formula	space group	method	result
Ag3LaSe4	No. 139	ML-r2SCAN+rVV10	reflectance (550 nm) 18.4 %
Rb2SnCl2F4	No. 12	ML-r2SCAN + spin-orbit coupling	r2SCAN gap with the coupling 4.90 eV